Estimates for ideal, clean interfaces

orthorhombic SrHfO3 (010) grown on rhombohedral RbHoO2 (0001) was studied in surrogate r²SCAN+rVV10, where its work per unit area to separate the interface into two free surfaces equals 0.36 J/m2.
orthorhombic Bi2TeO6 (110) grown on trigonal La2O3 (0001) was studied in surrogate r²SCAN+rVV10, where its work per unit area to separate the interface into two free surfaces equals 1.25 J/m2.
Within surrogate r²SCAN+rVV10, orthorhombic Ni2Si (100) grown on cubic SrMg (110) is found to have a work per unit area to separate the interface into two free surfaces of 2.62 J/m2.
Within surrogate r²SCAN+rVV10, hexagonal Zr (10-11) grown on cubic LaSn3 (111) is found to have a work per unit area to separate the interface into two free surfaces of 2.64 J/m2.
Within surrogate r²SCAN+rVV10, TiSi2 (001) [Cmcm] grown on hexagonal WC (10-10) is found to have a work per unit area to separate the interface into two free surfaces of 3.85 J/m2.
Within surrogate r²SCAN+rVV10, cubic Cu3Au (100) grown on cubic GaN (110) (remark: this method failed a lab check: work of separation) is found to have a work per unit area to separate the interface into two free surfaces of 2.13 J/m2.
Within surrogate r²SCAN+rVV10, hexagonal Ti3AlC2 (0001) grown on tetragonal La2O2Te (103) (remark: this method failed a lab check: work of separation) is found to have a work per unit area to separate the interface into two free surfaces of 1.97 J/m2.
cubic ZnAl2O4 (100) grown on rhombohedral NaLuS2 (10-14) was studied in surrogate r²SCAN+rVV10, where its work per unit area to separate the interface into two free surfaces equals 1.58 J/m2.
cubic Cs2SnCl6 (111) grown on orthorhombic Cu3AsS4 (010) was studied in surrogate r²SCAN+rVV10, where its work per unit area to separate the interface into two free surfaces equals 0.26 J/m2.
Within surrogate r²SCAN+rVV10, Fm-3m Cu(100) on Pm-3m YbHg(110) is found to have a work per unit area to separate the interface into two free surfaces of 2.58 J/m2.
Within surrogate r²SCAN+rVV10, tetragonal RuO2 (101) grown on trigonal SrMg2As2 (10-11) (remark: this method failed a lab check: work of separation) is found to have a work per unit area to separate the interface into two free surfaces of 1.24 J/m2.
hexagonal NbN (10-10) grown on trigonal Ba5Nb4O15 (0001) was studied in surrogate r²SCAN+rVV10 (remark: this method failed a lab check: work of separation), where its work per unit area to separate the interface into two free surfaces equals 0.62 J/m2.